Crystal & Space group & System & Method & Ionization energy [eV] \\
\hline
SrCaF4 & I41/a & (112) surface & ML-r²SCAN & 8.31 \\
tetragonal In2SiSe(103) surface & I-42d & - & ML-r²SCAN+rVV10 & 5.04 \\
tetragonal GeMn2O6(001) surface & P4_2/mnm & - & ML-r²SCAN & 6.91 \\
orthorhombic NaMgBr3(130) surface & Cmcm & - & ML-r²SCAN & 6.78 \\
orthorhombic Mg5In4As4Te5(011) surface & Imm2 & - & ML-r²SCAN+rVV10 & 5.45 \\
monoclinic AuInU2O8(001) surface & P2/c & - & ML-r²SCAN & 6.40 \\
monoclinic K4ZnSeTe2(001) surface & P2_1/c & - & ML-r²SCAN & 3.75 \\
hexagonal Nb2O5(10-10) surface & P6_3/mmc & - & ML-r²SCAN & 7.64 \\
LiBaSrNbS5 & P4/nmm & (100) surface & ML-r²SCAN & 5.58 \\
rhombohedral Na3MgGaSnO6(01-18) surface & R32 & - & ML-r²SCAN & 5.00 \\
ZnSiSb2 & I-42d & (001) surface & ML-r²SCAN+rVV10 & 4.84 \\
orthorhombic Mg3Ti2O7(131) surface & Cmc2_1 & - & ML-r²SCAN & 6.74 \\